compound & space group & method & Drude plasma frequency [eV] \\
\hline
Mg$_2$N$_3$Ti$_2$ & #12 & ML-r²SCAN & 2.76 \\